These calculated values have been blurred a little, so none is exact

{"formula": "monoclinic HfO2", "case": "calcium-carbon pair (Ca_Hf–C_O)", "xc": "approximate HSE06", "remark": "the host may rearrange around Ca_Hf(0)", "binding energy (positive if they attract) (between neutral defects) [eV]": 4.71}
{"formula": "4H-SiC", "case": "oxygen-titanium pair (O_i–Ti_Si)", "xc": "approximate HSE06", "binding energy (positive if they attract) (between neutral defects) [eV]": 1.06}
{"formula": "wurtzite GaN", "case": "vacancy-beryllium pair (V_Ga–Be_Ga)", "xc": "approximate HSE06", "remark": "Be_Ga–v_Ga(-4) may not be converged; Be_Ga–v_Ga can rearrange into a lower defect", "binding energy (positive if they attract) (Fermi level at the conduction band's bottom) [eV]": -1.33}